| crystal | space group | functional | result |
|---|---|---|---|
| La2Ge8As3Pd | Immm | ML-r2SCAN | product of bulk resistivity and mean free path (ρ0λ) along the optimal axis 21 ×10⁻¹⁶ Ω m² |
| GaSiO2N | C2/m | ML-HSE06 | predicted smallest direct band-gap energy Eg,dir 4.9 eV |
| CaAu5Sn2 | Immm | ML-r2SCAN | density of states at the Fermi level 0.34 per eV per atom |
| CdPt₄Pd₄ | No. 139 | ML-r2SCAN | reflectance at 450 nm 64 % |
| Sc5Co2B6 | R-3m | ML-r2SCAN | elastic constant C33 219 GPa |
| Ac₄SrGe₃ | No. 123 | ML-r2SCAN | ε2 at 1 eV excluding the intraband (Drude) term 16 |
| Ca₅Au₃ | No. 140 | ML-r2SCAN | plasmonic quality factor −ε1/ε2 at 633 nm 1.2 |
| ScClPt2 | P4/mmm | ML-r2SCAN | elastic constant C66 61 GPa |